interface of β-Al₀.₇₅In₀.₂₅GaO₃ with β-Al₁.₅In₀.₂₅Ga₀.₂₅O₃, (001) orientation, at the in-plane lattice constant of β-Al₀.₂₅Ga₁.₇₅O₃ by an ML model of a dielectric-dependent hybrid with spin–orbit coupling (remark: this method failed a lab check) -> electron barrier from the first layer into the second 0.44 eV
interface of K₀.₅Ag₀.₅TaO₃ with K₀.₅Na₀.₅SbO₃, (001) orientation, at the in-plane lattice constant of BiScO₃ by an ML model of a dielectric-dependent hybrid with spin–orbit coupling (remark: this method failed a lab check) -> electron barrier from the first layer into the second -2.10 eV
interface of La₀.₅Bi₀.₅LuO₃ with CaSnO₃, (001) orientation, at the in-plane lattice constant of BaHf₀.₂₅Sn₀.₇₅O₃ by an ML model of a dielectric-dependent hybrid with spin–orbit coupling (remark: this method failed a lab check) -> electron barrier from the first layer into the second -1.32 eV
interface of SrHf₀.₅Ti₀.₅O₃ with Ba₀.₅Pb₀.₅TiO₃, (001) orientation, at the in-plane lattice constant of Ba₀.₅Pb₀.₅Hf₀.₇₅Ti₀.₂₅O₃ by an ML model of a dielectric-dependent hybrid with spin–orbit coupling (remark: this method failed a lab check) -> electron barrier from the first layer into the second -1.09 eV
Ca0.5Pb0.5Hf0.5Ti0.5O3/Sr0.5Pb0.5ZrO3 on BaTiO3(001) by an ML model of a dielectric-dependent hybrid with spin–orbit coupling (remark: this method failed a lab check) -> electron barrier from the first layer into the second 0.71 eV
interface of Ba₀.₅Pb₀.₅HfO₃ with BiIn₀.₂₅Lu₀.₇₅O₃, (001) orientation, at the in-plane lattice constant of Sr₀.₅Ca₀.₅HfO₃ by an ML model of a dielectric-dependent hybrid with spin–orbit coupling (remark: this method failed a lab check) -> electron barrier from the first layer into the second 0.07 eV
interface of β-Al₀.₅In₀.₅GaO₃ with β-In₀.₂₅Ga₁.₇₅O₃, (010) orientation, at the in-plane lattice constant of β-Al₁.₂₅In₀.₂₅Ga₀.₅O₃ by an ML model of a dielectric-dependent hybrid with spin–orbit coupling (remark: this method failed a lab check) -> electron barrier from the first layer into the second -0.10 eV
interface of PbSnO₃ with CaSnO₃, (001) orientation, at the in-plane lattice constant of PbSnO₃ by an ML model of a dielectric-dependent hybrid with spin–orbit coupling (remark: this method failed a lab check) -> electron barrier from the first layer into the second 0.23 eV
β-Al0.5In0.25Ga1.25O3/β-Al1.25In0.25Ga0.5O3 on β-Al1.5In0.5O3(−201) by an ML model of a dielectric-dependent hybrid with spin–orbit coupling (remark: this method failed a lab check) -> electron barrier from the first layer into the second 0.48 eV
interface of β-Al₁.₂₅In₀.₅Ga₀.₂₅O₃ with β-Al₁.₂₅In₀.₂₅Ga₀.₅O₃, (010) orientation, at the in-plane lattice constant of β-Al₀.₅Ga₁.₅O₃ by an ML model of a dielectric-dependent hybrid with spin–orbit coupling (remark: this method failed a lab check) -> electron barrier from the first layer into the second 0.40 eV
β-Al0.75Ga1.25O3/β-Al1.5In0.5O3 on β-Ga2O3(001) by an ML model of a dielectric-dependent hybrid with spin–orbit coupling (remark: this method failed a lab check) -> electron barrier from the first layer into the second 0.18 eV
CaTiO3/Ba0.5Pb0.5TiO3 on NdGaO3(001) by an ML model of a dielectric-dependent hybrid with spin–orbit coupling (remark: this method failed a lab check) -> electron barrier from the first layer into the second -0.39 eV
interface of β-ScGaO₃ with β-Al₀.₅In₀.₂₅Ga₁.₂₅O₃, (2̄01) orientation, at the in-plane lattice constant of β-Al₁.₂₅Ga₀.₇₅O₃ by an ML model of a dielectric-dependent hybrid with spin–orbit coupling (remark: this method failed a lab check) -> electron barrier from the first layer into the second -0.80 eV
interface of β-Al₀.₂₅In₀.₂₅Ga₁.₅O₃ with β-In₀.₂₅Ga₁.₇₅O₃, (2̄01) orientation, at the in-plane lattice constant of β-Al₀.₂₅Ga₁.₇₅O₃ by an ML model of a dielectric-dependent hybrid with spin–orbit coupling (remark: this method failed a lab check) -> electron barrier from the first layer into the second -0.15 eV
PbZr0.75Ti0.25O3/Sr0.5Pb0.5Zr0.75Ti0.25O3 on SrSnO3(001) by an ML model of a dielectric-dependent hybrid with spin–orbit coupling (remark: this method failed a lab check) -> electron barrier from the first layer into the second 0.22 eV
interface of AgNb₀.₅Sb₀.₅O₃ with PbHfO₃, (001) orientation, at the in-plane lattice constant of NdScO₃ by an ML model of a dielectric-dependent hybrid with spin–orbit coupling (remark: this method failed a lab check) -> electron barrier from the first layer into the second 0.61 eV